Surrogate-model predictions for materials that may not exist:

ML-DFT-r2SCAN run on Rb2Ni2NpSe4 (#12) finished: electronic DOS g(EF) = 0.367 per eV per atom
ML-r²SCAN+U run on BaAsOF4 (#43) finished: c-axis electron effective mass = 5.3 mₑ
ML-DFT-r2SCAN run on Ti2Sn (#136), neutral point defect v_Sn finished: vacancy-induced change in total magnetic moment = 0.077 μ_B
ML-r²SCAN+rVV10 run on non-crystalline Ca0.39Si0.34La0.27O0.93N0.36 (remark: a learned potential made the glass) finished: mean bond length ⟨d⟩ = 2.275 Å